GaAs0.5Sb0.5/GaAs0.875P0.125 heterojunction (substrate: InAs(001)) | ML-HSE06+SOC (remark: this method failed a lab check) | barrier height for holes going from GaAs0.5Sb0.5 to GaAs0.875P0.125: 0.14 eV
In0.25Ga0.75As0.0625Sb0.9375/AlAs0.125Sb0.875 heterojunction (substrate: InAs(001)) | ML-HSE06+SOC (remark: this method failed a lab check) | barrier height for holes going from In0.25Ga0.75As0.0625Sb0.9375 to AlAs0.125Sb0.875: 0.58 eV
Al0.8125Ga0.1875As/In0.25Ga0.75As0.6875P0.3125 heterojunction (substrate: GaAs(001)) | ML-HSE06+SOC (remark: this method failed a lab check) | barrier height for holes going from Al0.8125Ga0.1875As to In0.25Ga0.75As0.6875P0.3125: -0.39 eV
AlAs0.75Sb0.25/In0.3125Al0.5625Ga0.125P heterojunction (substrate: AlAs(001)) | ML-HSE06+SOC (remark: this method failed a lab check) | barrier height for holes going from AlAs0.75Sb0.25 to In0.3125Al0.5625Ga0.125P: 0.68 eV
AlSb/Al0.625Ga0.375As0.375Sb0.625 heterojunction (substrate: GaSb(001)) | ML-HSE06+SOC (remark: this method failed a lab check) | barrier height for holes going from AlSb to Al0.625Ga0.375As0.375Sb0.625: -0.06 eV
In0.3125Al0.625Ga0.0625As0.625P0.375/ZnS0.25Se0.5625Te0.1875 heterojunction (substrate: In0.75Al0.25P(001)) | ML-HSE06+SOC (remark: this method failed a lab check) | barrier height for holes going from In0.3125Al0.625Ga0.0625As0.625P0.375 to ZnS0.25Se0.5625Te0.1875: 0.21 eV
Al0.0625Ga0.9375As0.125Sb0.875/Al0.5Ga0.5Sb on GaSb(001) | ML-HSE06+SOC (remark: this method failed a lab check) | barrier height for holes going from Al0.0625Ga0.9375As0.125Sb0.875 to Al0.5Ga0.5Sb: 0.17 eV
In0.375Al0.125Ga0.5P/InP heterojunction (substrate: GaAs(001)) | ML-HSE06+SOC (remark: this method failed a lab check) | barrier height for holes going from In0.375Al0.125Ga0.5P to InP: -0.22 eV
In0.75Al0.25P/ZnSe0.8125Te0.1875 heterojunction (substrate: ZnSe(001)) | ML-HSE06+SOC (remark: this method failed a lab check) | barrier height for holes going from In0.75Al0.25P to ZnSe0.8125Te0.1875: 0.02 eV
Al0.0625Ga0.9375As0.5625Sb0.4375/Al0.125Ga0.875As0.3125Sb0.6875 heterojunction (substrate: In0.25Ga0.75As(001)) | ML-HSE06+SOC (remark: this method failed a lab check) | barrier height for holes going from Al0.0625Ga0.9375As0.5625Sb0.4375 to Al0.125Ga0.875As0.3125Sb0.6875: -0.24 eV
In0.375Ga0.625As0.8125P0.1875/Zn0.8125Mg0.1875S0.125Se0.875 heterojunction (substrate: GaAs(001)) | ML-HSE06+SOC (remark: this method failed a lab check) | barrier height for holes going from In0.375Ga0.625As0.8125P0.1875 to Zn0.8125Mg0.1875S0.125Se0.875: 1.16 eV
In0.3125Ga0.6875As0.4375P0.5625/Al0.25Ga0.75As0.875P0.125 heterojunction (substrate: Al0.375Ga0.625As(001)) | ML-HSE06+SOC (remark: this method failed a lab check) | barrier height for holes going from In0.3125Ga0.6875As0.4375P0.5625 to Al0.25Ga0.75As0.875P0.125: -0.03 eV
InP0.4375Sb0.5625/Hg0.5625Mg0.4375Te heterojunction (substrate: CdSe0.375Te0.625(001)) | ML-HSE06+SOC (remark: this method failed a lab check) | barrier height for holes going from InP0.4375Sb0.5625 to Hg0.5625Mg0.4375Te: 0.33 eV
Al0.75Ga0.25N/In0.25Ga0.75N on GaN(0001) | ML-HSE06+SOC (remark: this method failed a lab check) | barrier height for holes going from Al0.75Ga0.25N to In0.25Ga0.75N: -0.71 eV
In0.5Ga0.5P/ZnSe on InAs(001) | ML-HSE06+SOC (remark: this method failed a lab check) | barrier height for holes going from In0.5Ga0.5P to ZnSe: 0.39 eV
In0.0625Ga0.9375P/Al0.125Ga0.875As heterojunction (substrate: GaAs0.75P0.25(001)) | ML-HSE06+SOC (remark: this method failed a lab check) | barrier height for holes going from In0.0625Ga0.9375P to Al0.125Ga0.875As: -0.34 eV
Zn0.3125Mg0.6875Te/CdSe0.375Te0.625 heterojunction (substrate: CdTe(001)) | ML-HSE06+SOC (remark: this method failed a lab check) | barrier height for holes going from Zn0.3125Mg0.6875Te to CdSe0.375Te0.625: -0.24 eV
Si0.46875Ge0.53125/Si0.4375Ge0.5625 heterojunction (substrate: Si(110)) | ML-HSE06+SOC (remark: this method failed a lab check) | barrier height for holes going from Si0.46875Ge0.53125 to Si0.4375Ge0.5625: -0.03 eV
In0.3125Al0.6875N/Al0.125Ga0.875N heterojunction (substrate: InN(10−10)) | ML-HSE06+SOC (remark: this method failed a lab check) | barrier height for holes going from In0.3125Al0.6875N to Al0.125Ga0.875N: -0.15 eV
GaAs0.5625Sb0.4375/In0.5Al0.25Ga0.25P heterojunction (substrate: InP(110)) | ML-HSE06+SOC (remark: this method failed a lab check) | barrier height for holes going from GaAs0.5625Sb0.4375 to In0.5Al0.25Ga0.25P: 0.79 eV
In0.5Ga0.5As0.75Sb0.25/Zn0.75Cd0.1875Mg0.0625S0.375Se0.625 heterojunction (substrate: GaAs0.6875Sb0.3125(001)) | ML-HSE06+SOC (remark: this method failed a lab check) | barrier height for holes going from In0.5Ga0.5As0.75Sb0.25 to Zn0.75Cd0.1875Mg0.0625S0.375Se0.625: 1.42 eV
In0.6875Al0.3125As0.75Sb0.25/AlSb heterojunction (substrate: GaSb(001)) | ML-HSE06+SOC (remark: this method failed a lab check) | barrier height for holes going from In0.6875Al0.3125As0.75Sb0.25 to AlSb: -0.10 eV
In0.625Ga0.375As0.8125P0.1875/In0.4375Al0.5625As0.9375Sb0.0625 heterojunction (substrate: In0.5Ga0.5Sb(001)) | ML-HSE06+SOC (remark: this method failed a lab check) | barrier height for holes going from In0.625Ga0.375As0.8125P0.1875 to In0.4375Al0.5625As0.9375Sb0.0625: 0.14 eV
AlSb/In0.3125Ga0.6875P0.125Sb0.875 heterojunction (substrate: InAs(110)) | ML-HSE06+SOC (remark: this method failed a lab check) | barrier height for holes going from AlSb to In0.3125Ga0.6875P0.125Sb0.875: -0.40 eV
In0.8125Ga0.1875As/In0.625Al0.375P0.6875Sb0.3125 on InP(110) | ML-HSE06+SOC (remark: this method failed a lab check) | barrier height for holes going from In0.8125Ga0.1875As to In0.625Al0.375P0.6875Sb0.3125: 0.09 eV
In0.3125Ga0.6875As/In0.875Al0.125As0.8125P0.1875 heterojunction (substrate: In0.5Ga0.5As(001)) | ML-HSE06+SOC (remark: this method failed a lab check) | barrier height for holes going from In0.3125Ga0.6875As to In0.875Al0.125As0.8125P0.1875: 0.10 eV
InAs0.875Sb0.125/AlAs0.8125P0.1875 heterojunction (substrate: InAs(001)) | ML-HSE06+SOC (remark: this method failed a lab check) | barrier height for holes going from InAs0.875Sb0.125 to AlAs0.8125P0.1875: 0.38 eV
In0.5Ga0.5As0.8125P0.1875/In0.375Al0.3125Ga0.3125P heterojunction (substrate: GaAs(001)) | ML-HSE06+SOC (remark: this method failed a lab check) | barrier height for holes going from In0.5Ga0.5As0.8125P0.1875 to In0.375Al0.3125Ga0.3125P: 0.70 eV
InAs0.5625P0.4375/In0.1875Al0.8125As heterojunction (substrate: InP(001)) | ML-HSE06+SOC (remark: this method failed a lab check) | barrier height for holes going from InAs0.5625P0.4375 to In0.1875Al0.8125As: 0.24 eV
GaAs/In0.6875Ga0.3125P heterojunction (substrate: GaSb(110)) | ML-HSE06+SOC (remark: this method failed a lab check) | barrier height for holes going from GaAs to In0.6875Ga0.3125P: 0.41 eV
Al0.0625Ga0.9375As/AlAs heterojunction (substrate: GaAs0.4375Sb0.5625(110)) | ML-HSE06+SOC (remark: this method failed a lab check) | barrier height for holes going from Al0.0625Ga0.9375As to AlAs: 0.52 eV
In0.5Ga0.5As/In0.1875Al0.8125As0.5Sb0.5 heterojunction (substrate: InAs0.6875P0.3125(001)) | ML-HSE06+SOC (remark: this method failed a lab check) | barrier height for holes going from In0.5Ga0.5As to In0.1875Al0.8125As0.5Sb0.5: 0.10 eV